At the ML model of the study of a defect (r2SCAN+rVV10, against HSE06's band edges) level, interstitial Au in CsSnSe2S (P-1) (remark: further charges may be stable) shows a defect formation energy at mid-gap under the most favorable growth conditions of 0.9 eV.
At the ML-r2SCAN with HSE06 band edges level, a Cu-for-Zn substitution (Cu_Zn) in ZnGeO₃ (R3c) (at the defect's most favorable μ limit) (remark: further charges may be stable) shows an E_form (EF at midgap) of 0.3 eV.
According to an ML model of the study of a defect (r2SCAN, against HSE06's band edges), a Ni interstitial (Niᵢ) in Ga₃AlO₆ (Cm) (remark: further charges may be stable) has a defect formation energy at mid-gap under the most favorable growth conditions of 1.7 eV.
According to ML-r2SCAN with HSE06 band edges, Ho on Sr's site in SrCu2O2 (I41/amd) (in the growth that favours it most) (remark: further charges may be stable) has an E_form (EF at midgap) of 1.8 eV.
According to ML-r2SCAN with HSE06 band edges, interstitial Ba (Baᵢ) in Ba₂Fe₆O₁₁ (Pnnm) (at the defect's most favorable μ limit) (remark: further charges may be stable) has an E_form (EF at midgap) of 2.9 eV.
According to an ML model of the study of a defect (r2SCAN, against HSE06's band edges), a H interstitial (Hᵢ) in Ca₂As₇I (P2₁3) (remark: further charges may be stable) has a defect formation energy at mid-gap under the most favorable growth conditions of 1.5 eV.
At the ML model of the study of a defect (r2SCAN+rVV10, against HSE06's band edges) level, Nb on Te's site in Ga7Te10 (R32) (remark: further charges may be stable) shows a defect formation energy at mid-gap under the most favorable growth conditions of 3.6 eV.
At the ML-r2SCAN with HSE06 band edges level, O vacancy in Gd3ONSe2 (P1) (in the growth that favours it most) (remark: further charges may be stable) shows an E_form (EF at midgap) of -0.3 eV.
At the ML-r2SCAN+rVV10 with HSE06 band edges level, Cs on Ga's site in CsGaSi3P4 (P21/m) (in the growth that favours it most) (remark: further charges may be stable) shows an E_form (EF at midgap) of 3.5 eV.
According to ML-r2SCAN with HSE06 band edges, a H interstitial (Hᵢ) in Bi₂O₂(SO₄) (C2/c) (at the defect's most favorable μ limit) (remark: further charges may be stable) has an E_form (EF at midgap) of 0.7 eV.
According to ML-r2SCAN with HSE06 band edges, a vacancy on the vanadium sublattice (v_V) in SrV₂O₆ (Pbcn) (at the defect's most favorable μ limit) (remark: further charges may be stable) has an E_form (EF at midgap) of 5.5 eV.
According to ML-r2SCAN with HSE06 band edges, a Sn-for-Bi substitution (Sn_Bi) in Sr₂Bi₂O₂Se₃ (C2/m) (at the defect's most favorable μ limit) (remark: further charges may be stable) has an E_form (EF at midgap) of 0.6 eV.